compound	space group	system	functional	remark	result
chromium sulfide chloride (CrSCl)	Pmmn	-	ML-r²SCAN+rVV10	-	hole mass 0.84 m_e
Pd3Ti2Bi2 intermetallic	P4/mmm	-	ML-HSE06	-	predicted bandgap 0.00 eV
amorphous As22Ge11Si11Se56	-	-	an ML model of a learned potential	-	density (d) 3.84 g cm⁻³
CuPd(110) on V-ended VB2(0001) (aluminium diboride structure)	-	-	ML-r²SCAN+rVV10	this method failed a lab check	interfacial cleavage energy 4.78 J/m2
LaSn3/β-Ga2O3(001) interface	-	-	ML-r²SCAN with HSE06 band edges	this method failed a lab check	n-type Schottky barrier 0.16 eV
GaSb/Zn0.0625Mg0.9375S on Si(110)	-	-	ML-HSE06+SOC	this method failed a lab check	valence band offset of GaSb with respect to Zn0.0625Mg0.9375S 2.54 eV
Na2BaCeF8 (sodium barium cerium fluoride)	I-4m2	-	ML-r2SCAN	-	hole mass 5.6 m_e
CaSn2MoO6	R3	-	ML-r²SCAN+rVV10	-	K0 45.0 GPa
SbPtGe	Pnma	(110) surface	ML-PBEsol	-	WF 4.64 eV
V on GaN(0001)	-	-	ML-r²SCAN with HSE06 band edges	this method failed a lab check	n-type Schottky barrier 0.45 eV
amorphous Te85W15 oxide	-	-	ML-r²SCAN with HSE06's shift	a learned potential made the glass; this method failed a lab check	predicted Tauc band gap 3.51 eV
Rb4Hf2O2F10	Pnnm	-	ML-r²SCAN+rVV10	-	K0 38.7 GPa